All values below are estimates from a machine-learned model of what the named method would give, not calculations or measurements. Some random noise has been added.

In the case of the K(110)/Ta-terminated tungsten carbide-type TaN(0001) stack with chlorine at an areal density of 8.4 nm^-2 between the layers (remark: not checked against measurements), the relaxed work of separation (cost per unit area of detaching the film, with the impurity on the more favourable face) from surrogate r²SCAN is about 0.18 J/m^2.
We report the surrogate r2SCAN+rVV10 relaxed work of adhesion for the Au(111)-on-AlF<sub>3</sub>(01-12) interface carrying silicon impurities at 2.1e14 cm⁻² (remark: this method failed a lab check: a work of adhesion's change between two substrates) as 0.2 J/m^2.
Estimated binding energy (positive if they attract) (between neutral defects) for a vacancy of Ge next to interstitial Nb in zinc-blende SiGe (F-43m, an ordered alloy) (surrogate HSE06): 2.6 eV.
Note on Re on Si's site next to interstitial Al in zinc-blende SiGe (F-43m, an ordered alloy): pairing energy (neutral pair from neutral constituents, positive means attraction) with surrogate HSE06 is about 2.4 eV.
Within surrogate HSE06, the defect-defect binding energy for the nearest-neighbour configuration of the gold adatom and an adsorbed nitrogen atom in 1L WSe<sub>2</sub> (remark: all defects neutral) comes to 0.09 eV.
With surrogate HSE06, the binding energy (neutral defects, positive if bound) for Cd on Sn's site next to interstitial B in alpha-SnO (P4/nmm) is 1.4 eV.
Surrogate r²SCAN puts the segregation energy (dopant energy at the best interface site minus that inside the semiconductor) for the S_i defect at the interface that Si(110) forms with Cr<sub>3</sub>Si (remark: an idealized interface) at -3.21 eV.
This section concerns the B_i defect in the interfacial region of V/Si(110) (remark: an idealized interface), whose segregation energy in surrogate r²SCAN is -3.80 eV.
